Estimates from a network trained on simulations for possibly hypothetical materials (not simulated directly)

compound  space group  method  free-carrier plasma frequency [eV]
monoclinic Al₂Pt₈Rh  C2/m, no. 12  ML-r²SCAN  3.3